Formula & Symmetry & System & Theory & Remark & Result \\
\hline
Al–Ge–Sr–O–N glass (22.9 at.% Al, 10.6 at.% Ge, 10.6 at.% Sr, 35.2 at.% O and 20.7 at.% N) & - & - & an ML model of a learned potential & - & density (d) 3.7 g cm⁻³ \\
TaN(10-10) (P-62m)/hexagonal Dy(10-11) stack & - & - & ML-r²SCAN+rVV10 & this method failed a lab check & work of separation (WoS) 4.1 J m⁻² \\
Ni2BeO3 & Cmc21 & - & ML-HSE06+D3 & - & estimated electronic band gap 3.9 eV \\
Ca5(PO4)3F & P63/m & Ca migration by the interstitial mechanism, charge: 2, path: the easiest & ML-HSE06 on a learned potential's paths & - & migration energy 1.2 eV \\
orthorhombic Ti3B4(001)/tetragonal La2Pd2O5(100) interface & - & - & ML-r²SCAN+rVV10 with HSE06 band edges & this method failed a lab check & electron Schottky barrier 0.6 eV \\
triclinic Ta6Si4Bi3Te6Ir & P-1, #2 & - & ML-HSEsol & - & formation energy per atom -0.4 eV atom⁻¹ \\
Ni3Re on amorphous Al2O3 & - & - & ML-DFT (r2SCAN) & a learned potential made the glass & rigid work of separation 1.5 J m⁻² \\
orthorhombic SnCu2Gd2 & Immm, #71 & - & ML-r²SCAN+rVV10 & - & estimated electronic band gap 0.0 eV \\